# Machine-learning estimates for real and hypothetical materials (not simulated directly)

1. Ca2P3Sn2 (C2/m): ML-DFT-r2SCAN 650 nm reflectance 36.0 %
2. orthorhombic O1 Pd8 Zn2 (Immm): ML-DFT-r2SCAN 650 nm reflectance 60.0 %
3. rhombohedral In3 Pd1 Sc2 (R-3m): ML-DFT-r2SCAN 650 nm reflectance 52.2 %
4. VPd2Au6 (C2/m): ML-DFT-r2SCAN 650 nm reflectance 62.8 %
5. tetragonal ordered Sn0.5Ge0.5P (I-4m2): ML-DFT-r2SCAN 650 nm reflectance 48.7 %
6. tetragonal Cu1 Nb1 Ni1 Pd1 (P4mm): ML-DFT-r2SCAN 650 nm reflectance 61.3 %
7. tetragonal Ga1 Ru4 Sc3 (P4/mmm): ML-DFT-r2SCAN 650 nm reflectance 38.9 %
8. orthorhombic Ca1 Fe1 In1 (Pbcm): ML-DFT-r2SCAN 650 nm reflectance 56.9 %
9. tetragonal Hf1 Pt12 Rh15 Ta2 (P4/mmm): ML-DFT-r2SCAN 650 nm reflectance 70.2 %
10. PaTa2P (P-3m1): ML-DFT-r2SCAN 650 nm reflectance 56.2 %
11. tetragonal Fe2 In1 Ni1 Pd1 (I-4m2): ML-DFT-r2SCAN 650 nm reflectance 56.5 %
12. tetragonal Ca2 Ge3 Mg4 Zn1 (P-4m2): ML-DFT-r2SCAN 650 nm reflectance 43.3 %